A fitted model's guesses for real and hypothetical materials:

ML-r2SCAN+rVV10 run on Y8Ge3PSe3 in R-3m finished: lattice vibrational free energy at 600 K = -168 meV/atom